Machine-learning estimates, not calculations

When Lu on Hf's site next to interstitial Hf in polar orthorhombic HfO2 is calculated with surrogate HSE06, the binding energy of the neutral pair is 4.63 eV.